Rough figures, taken from calculations and perturbed at random

monoclinic HfO2, Ta in interstitial configuration, q = +2, unpaired electrons: 1; approximate r2SCAN; migration barrier (along [1 0 1]) 2.84 eV
3C-SiC, Te_Si-V_Si pair [0]; approximate r2SCAN (remark: r2SCAN's barrier changed by +0.47 eV from the smaller supercell to the larger, so it may not be converged in the cell's size; The program warned of excitonic_instability at the lowest form or on the highest hop, so an electronic state may not be the lowest; At the highest saddle the closed shell isn't the lowest electronic state); long-range migration barrier (in all three dimensions) 6.03 eV